* cubic LaPdBi intermetallic (F4̄3m): ML-r2SCAN+rVV10 (remark: without LO-TO splitting) highest phonon wavenumber at q = 0 (without LO–TO splitting) 130 1/cm